Machine-learning estimates, not calculations

formula & symmetry & system & theory & remark & result \\
\hline
wurtzite AlN & P63mc & Sn_Al-Zr_Al pair & ML-HSE06 & shallow levels aren't counted & 0/-1 thermodynamic level (from VBM) 4.63 eV \\
InGaAs2 & - & Mo_i carrying total charge 0, ordered zinc-blende & ML-predicted r2SCAN & - & activation energy for migration 0.69 eV \\
alpha-quartz GeO2 & P3121 & Sn on Ge's site next to interstitial vanadium (V, which isn't a vacancy) & ML-estimated HSE06 & - & E_b (isolated defects minus complex) for (Sn_Ge-vanadium_i)^0 formed from Sn_Ge^0 + vanadium_i^0 0.64 eV \\
α-quartz SiO2 & P3221 & S on O's site next to interstitial vanadium (V, which isn't a vacancy) & ML-HSE06 hybrid DFT & shallow levels aren't counted & ε(2+/+) − E$_v$ 3.15 eV \\